Estimated by a model fitted to DFT

Ga2O3, Na_Ga with a neighbouring V_Ga with charge -5, β-phase; ML-estimated r2SCAN; long-range migration barrier 2.01 eV